We used a machine-learned model to estimate what the named method would give for every value below; these are not calculations or measurements. Some random noise has been added.

ML-estimated HSE06 predicts the binding energy (cost of moving the two defects far apart, all species neutral) for one Ru atom in place of a host Mo atom with Na at a site normally held by Mo as its nearest neighbour in monolayer MoS2 to be 0.9 eV.
Evaluating the binding energy (neutral pair relative to its separate neutral parts, positive if bound) for a defect pair in β-Ga2O3 with Br substituting for O next to substitutional As on the O site with ML-estimated HSE06 gives about 0.98 eV.
Note on monolayer WS2 containing one Hf atom adsorbed on the sheet and an added Ti atom on top of the layer as nearest neighbours (remark: all defects neutral): defect-pair binding energy with ML-estimated HSE06 is about 1.4 eV.
Density functional theory with ML-estimated HSE06 puts the pair binding strength (energy by which the neutral pair lies below its separate neutral constituents) for the nearest-neighbour configuration of the O vacancy and a single Br atom replacing O in rock-salt MgO at 0.55 eV.
According to ML-estimated HSE06, the defect-pair binding energy (all species neutral, positive for attraction) for a pair of adjacent defects in SiC (F-43m) comprising the N_C substitutional defect and interstitial S equals about 2.8 eV.
The ML-estimated HSE06 number for the complex binding energy (sum of the two neutral formation energies minus that of the neutral pair) of Cu occupying one Cd site with substitutional S on the Te site as its nearest neighbour in zinc-blende CdTe is 0.10 eV.
In the case of a single Ba atom replacing Al and an interstitial Cu atom in adjacent positions in the LaAlO3 (R-3c) lattice (remark: all defects neutral), the pair binding energy from ML-estimated HSE06 is 4.5 eV.
For reference, the ML-estimated HSE06 defect-pair binding energy (all species neutral, positive for attraction) for bulk hexagonal BN containing H at a site normally held by N and substitutional Cr on the B site as nearest neighbours is about 3.61 eV.
